A fitted model's guesses for known or invented materials (not first-principles results)

We ran ML-r2SCAN+rVV10 on tetragonal BaSe$_{3}$(001) grown on orthorhombic ZnGeN$_{2}$(010) (remark: this method failed a lab check) and found that its separation work is 0.86 J m-2.

We ran ML-r2SCAN+rVV10 on orthorhombic PtO$_{2}$(100) grown on cubic BaS(100) (remark: this method failed a lab check) and found that its separation work is 1.37 J m-2.

We ran ML-r2SCAN+rVV10 on tetragonal CdZnTe$_{2}$(100) [zincblende (110)] grown on wurtzite-derived Zn$_{2}$PN$_{3}$(100), fit 2 (remark: this method failed a lab check) and found that its separation work is 0.47 J m-2.

When monoclinic BiO$_{2}$(100) grown on tetragonal CuGaS$_{2}$(101) is calculated with ML-r2SCAN+rVV10 (remark: this method failed a lab check), the separation work is 0.71 J m-2.

We ran ML-r2SCAN+rVV10 on cubic TiN(100) grown on orthorhombic Ag$_{3}$Sn(001) (remark: this method failed a lab check) and found that its separation work is 1.07 J m-2.

We ran ML-r2SCAN+rVV10 on cubic LiBr(100) grown on InSe(0001) (P6$_{3}$/mmc) (remark: this method failed a lab check) and found that its separation work is 0.21 J m-2.

When rock-salt HoS(100) grown on rhombohedral Ni$_{3}$C(01$\bar{1}$2) is calculated with ML-r2SCAN+rVV10 (remark: this method failed a lab check), the separation work is 2.74 J m-2.

When tetragonal CaMoO$_{4}$(001) grown on tetragonal MoO$_{3}$(001) is calculated with ML-r2SCAN+rVV10 (remark: this method failed a lab check), the separation work is 0.43 J m-2.

When trigonal CaO$_{2}$H$_{2}$(0001) grown on cubic ScSe(100) is calculated with ML-r2SCAN+rVV10 (remark: this method failed a lab check), the separation work is 0.54 J m-2.

We ran ML-r2SCAN+rVV10 on Pm-3m YZn(100) on Fm-3m BaO(100) (remark: this method failed a lab check) and found that its separation work is 1.25 J m-2.

When orthorhombic ZrPtGe(001) grown on cubic ScSe(100) is calculated with ML-r2SCAN+rVV10 (remark: this method failed a lab check), the separation work is 1.95 J m-2.

When cubic LaPt$_{2}$(100) grown on ZrSi2-type HfGe$_{2}$(010) is calculated with ML-r2SCAN+rVV10 (remark: this method failed a lab check), the separation work is 3.10 J m-2.

When cubic ZrB$_{12}$(110) grown on fcc Rh(111), fit 2 is calculated with ML-r2SCAN+rVV10 (remark: this method failed a lab check), the separation work is 4.90 J m-2.

When tetragonal AlGaAs$_{2}$(100) [zincblende (110)] grown on cubic HfO$_{2}$(111) is calculated with ML-r2SCAN+rVV10 (remark: this method failed a lab check), the separation work is 0.91 J m-2.

When cubic HfO$_{2}$(110) grown on cubic BaZrO$_{3}$(100) is calculated with ML-r2SCAN+rVV10 (remark: this method failed a lab check), the separation work is 2.26 J m-2.

We ran ML-r2SCAN+rVV10 on Pm-3m SrTl(100) on Pm-3m SrZrO3(100) (remark: this method failed a lab check) and found that its separation work is 1.26 J m-2.